Machine-learning estimates, not calculations

Compound  Method  Remark  Work of separation [J/m²]
I41/amd Sn(110) on Pmmn Ag3Sn(021)  ML-predicted r2SCAN+rVV10  -  1.26
tetragonal YSi2(103)/Bi3Se4(0001) junction  ML-predicted r2SCAN+rVV10  -  0.71
InSb(110)/NiBr2(0001) junction  ML-predicted r2SCAN+rVV10  -  0.22
Fm-3m Co(100) on P21/m HfS3(001)  ML-predicted r2SCAN+rVV10  this method failed a lab check: work of separation  2.26